Surrogate-model predictions

## Sr$_2$TiO$_4$ (001)/SiSe$_2$ (010) stack
ML-estimated r2SCAN+rVV10 results
work of separation: 0.26 J/m²